Estimates, from a fitted model

Columns: ML-estimated energy gap [eV]; ML-estimated Young's modulus [GPa]
In0.99Ga1.01O3 (C2/m): 3.6 190
CsNb0.1Ta2.9Se2O12: 3.8 100
Li2ZnSiS4: 4.0 57
SrRbAs2O7: 4.7 62
rubidium palladium bromide Rb2PdBr4: 1.8 16
ScTlS1.95Se0.05: 1.5 75
CdSb2Te4: 0.44 42
K2Ti(VO4)2: 2.5 62
Ag5(AsO4)Se: 1.5 49
O4Yb2Zn: 4.3 160
ScTlSb4P2S12: 1.8 35
InAg3Se3: 1.0 34
MgCu2SiTe4: 1.7 53
EuZrS2.88Te0.12: 1.1 90
aluminum manganese nitride Al0.8Mn0.2N (P63mc): 4.0 260
LaOBr0.75I0.25 (P4/nmm): 5.1 66